These calculated values have been blurred a little, so none is exact

wurtzite GaN (P63mc), Li on the Ga site paired with S replacing a N atom / approximate HSE06 / energy released by the reaction Li_Ga(0) + S_N(+1) → Li_Ga–S_N(+1) 1.22 eV